Estimated by a model fitted to DFT

Formula & Theory & Remark & W$_{sep}$ [J/m2] \\
\hline
cubic Sc$_{3}$InN(100)/tetragonal Nb$_{3}$Si$_{2}$(100) stack & ML-estimated r2SCAN+rVV10 & - & 3.09 \\
P63/mmc CrSb(10-10) on P-31m CaSb2O6(10-12) & ML-estimated r2SCAN+rVV10 & this method failed a lab check: work of separation & 1.57 \\
cubic HfN(100)/tetragonal XeIF$_{7}$(001) stack & ML-estimated r2SCAN+rVV10 & this method failed a lab check: work of separation & 4.17 \\
orthorhombic PdGe(111)/orthorhombic BaBr$_{2}$(100) stack & ML-estimated r2SCAN+rVV10 & this method failed a lab check: work of separation & 0.54 \\